Learned estimates of DFT results for real and hypothetical materials (not calculations):

At the ML-r²SCAN level, the molybdenum copper oxide MoCuO$_{4}$ (I4$_{1}$md) shows an energy span of the magnon dispersion of 75 meV. According to ML-r²SCAN, intermetallic Mn$_{15}$AlAu$_{2}$ (Cmmm) has a density ρ of 7.7 g/cc. At the ML-r²SCAN level, intermetallic Ba$_{4}$Pt$_{2}$Zn$_{3}$ (C2/m) shows a r.m.s. Fermi speed of 3.5 ×10⁵ m/s. According to ML-r²SCAN, the zinc bismuth niobium oxide ZnBi$_{2}$Nb$_{2}$O$_{9}$ (I4/mmm) has an E$_{coh}$ per atom of 5.3 eV/atom.